ML-r2SCAN predicts that Mg2PtCu (Fm-3m) has an elastic stiffness C12 of 101 GPa.
ML-r2SCAN gives FeHf4Al (R-3) an unscreened intraband plasma energy of 2.21 eV.